Machine-learning estimates, not calculations

We ran ML-predicted r²SCAN+rVV10 on a RuSe2 (100) [Pa-3]/Xe (100) [Fm-3m] junction and found that its work of separation per unit area is 0.27 J m-2.
We ran ML-predicted r²SCAN+rVV10 on P6322 Ni3N(11-21) on F-43m CdS(110) (remark: this method failed a lab check: work of separation) and found that its work of separation per unit area is 1.6 J m-2.
When a PaIr3 (100) [Pm-3m]/Cr2AlC (0001) [P63/mmc] junction is calculated with ML-predicted r²SCAN+rVV10, the work of separation per unit area is 5.47 J m-2.
When a ZrRu (100) [Pm-3m]/LaS (100) [Fm-3m] junction is calculated with ML-predicted r²SCAN+rVV10, the work of separation per unit area is 2.6 J m-2.
When a NdPt2 (110) [Fd-3m]/Ge (100) [Fd-3m] junction is calculated with ML-predicted r²SCAN+rVV10 (remark: this method failed a lab check: work of separation), the work of separation per unit area is 2.67 J m-2.
When a NbAs2 (001) [C2/m]/Cu3Al (100) [Pmmn] junction is calculated with ML-predicted r²SCAN+rVV10, the work of separation per unit area is 2.79 J m-2.
We ran ML-predicted r²SCAN+rVV10 on a ThOTe (001) [P4/nmm]/Sr3P4 (100) [Fdd2] junction and found that its work of separation per unit area is 0.53 J m-2.
When a HfTe5 (010) [Cmcm]/LiPd (10-10) [P-6m2] junction is calculated with ML-predicted r²SCAN+rVV10, the work of separation per unit area is 1.38 J m-2.
We ran ML-predicted r²SCAN+rVV10 on a Cu2ZnGeTe4 (001) [I-4]/KCl (100) [Fm-3m] junction and found that its work of separation per unit area is 0.32 J m-2.
When a VB (010) [Cmcm]/MgGeP2 (101) [I-42d] junction is calculated with ML-predicted r²SCAN+rVV10 (remark: this method failed a lab check: work of separation), the work of separation per unit area is 2.93 J m-2.
When a Mo (111) [Im-3m]/TiRe (111) [Pm-3m] junction is calculated with ML-predicted r²SCAN+rVV10, the work of separation per unit area is 8.06 J m-2.
We ran ML-predicted r²SCAN+rVV10 on a Bi2Ir2O7 (110) [Fd-3m]/ScNbO4 (110) [P2/c] junction (remark: this method failed a lab check: work of separation) and found that its work of separation per unit area is 2.5 J m-2.
We ran ML-predicted r²SCAN+rVV10 on a Cu3Sn (001) [Pmmn]/MgGeAs2 (110) [I-42d] junction (remark: this method failed a lab check: work of separation) and found that its work of separation per unit area is 1.23 J m-2.
We ran ML-predicted r²SCAN+rVV10 on Fe(110) on LaB6(111) (calcium hexaboride structure) (remark: this method has passed no lab check, and failed one on pairs that react) and found that its interface separation energy is 2.97 J m-2.
We ran ML-predicted r²SCAN+rVV10 on a K (111) [Im-3m]/YI3 (0001) [R-3] junction (remark: this method failed a lab check: work of separation) and found that its work of separation per unit area is 0.3 J m-2.
When Al (001) on polar orthorhombic hafnia-type HfO2 (210) is calculated with ML-predicted r²SCAN+rVV10 (remark: this method failed a lab check: a work of adhesion's change between two substrates), the interface separation energy is 1.31 J m-2.
When a PdTe (10-10) [P63/mmc]/KErS2 (10-14) [R-3m] junction is calculated with ML-predicted r²SCAN+rVV10 (remark: this method failed a lab check: work of separation), the work of separation per unit area is 0.4 J m-2.
When an YSi2 (103) [I41/amd]/MnGa (001) [P4/mmm] junction is calculated with ML-predicted r²SCAN+rVV10, the work of separation per unit area is 3.3 J m-2.
When P63mc AlN(10-10) on R-3c MgCO3(10-14) is calculated with ML-predicted r²SCAN+rVV10, the work of separation per unit area is 1.16 J m-2.
When a LaMg (100) [Pm-3m]/NbIr3 (110) [Pm-3m] junction is calculated with ML-predicted r²SCAN+rVV10, the work of separation per unit area is 4.17 J m-2.
We ran ML-predicted r²SCAN+rVV10 on a GdNbO4 (110) [C2/c]/BeO2H2 (001) [P212121] junction and found that its work of separation per unit area is 1.05 J m-2.
When Pd(001) on Cu2O(111) (cuprite structure) is calculated with ML-predicted r²SCAN+rVV10 (remark: this method failed a lab check: a work of adhesion's change between two substrates), the interface separation energy is 2.25 J m-2.
When a Cr3C2 (001) [Pnma]/WC (10-11) [P-6m2] junction is calculated with ML-predicted r²SCAN+rVV10, the work of separation per unit area is 5.37 J m-2.
When a LaPd3 (110) [Pm-3m]/Pt6Si5 (001) [P21/m] junction is calculated with ML-predicted r²SCAN+rVV10, the work of separation per unit area is 3.42 J m-2.